Crystal, Symmetry, Theory, "ε″ (interband, 1.25 eV)"
Fe2AuGe, #11, ML-r2SCAN meta-GGA, 28.2
DyScB4, #71, ML-r2SCAN meta-GGA, 3.53
Sc2MgZn2, P4/mbm, ML-r2SCAN meta-GGA, 27.3
Ru2V2Ni, #164, ML-r2SCAN meta-GGA, 50.7
Y5Ag3Bi, #164, ML-r2SCAN meta-GGA, 22.9
MgTi, #187, ML-r2SCAN meta-GGA, 39.1
CuSe, C2/c, ML-r2SCAN meta-GGA, 8.2
Rh2Sr2O7, #166, ML-r²SCAN+U, 7.3
YMg11Ag, #12, ML-r2SCAN meta-GGA, 40.8
LaCaIrSn2, #12, ML-r2SCAN meta-GGA, 17.4
IrSc4Se6, #63, ML-r2SCAN meta-GGA, 5.62
CaAlSi4, R-3m, ML-r2SCAN meta-GGA, 5.11
LaCu3Ga2, #36, ML-r2SCAN meta-GGA, 30.0
PrRhGe, Pnma, ML-r2SCAN meta-GGA, 24.3
AgGa4, #71, ML-r2SCAN meta-GGA, 49.3
CaInZn, #162, ML-r2SCAN meta-GGA, 33.5
Ti2CBi2, #166, ML-r2SCAN meta-GGA, 21.3
Ta6Nb3Au, #11, ML-r2SCAN meta-GGA, 42.7
V6MnPd, #200, ML-r2SCAN meta-GGA, 59.2
BaPdZn, P63/mmc, ML-r2SCAN meta-GGA, 18.8
YbVCo4Ge4, #139, ML-r2SCAN meta-GGA, 24.3
BaPt2CuZn4, #166, ML-r2SCAN meta-GGA, 30.3
Sr2La2Mg8PdRh3, P4/mmm, ML-r2SCAN meta-GGA, 21.1
U2C2S, #164, ML-r2SCAN meta-GGA, 16.3
Ca2MnPt2, #71, ML-r2SCAN meta-GGA, 18.5
CoPd3Al2, #123, ML-r2SCAN meta-GGA, 25.0
MgTa2Ir2, P4/mbm, ML-r2SCAN meta-GGA, 25.9
Nb6ZnAu, Pm-3, ML-r2SCAN meta-GGA, 47.7
Hg6C2OBi2, C2/m, ML-r2SCAN meta-GGA, 17.2
CMgGa17, #160, ML-r2SCAN meta-GGA, 72
Ti2TaCa, #216, ML-r2SCAN meta-GGA, 29.3
Sr2Ir3CuSb4, P-4m2, ML-r2SCAN meta-GGA, 20.9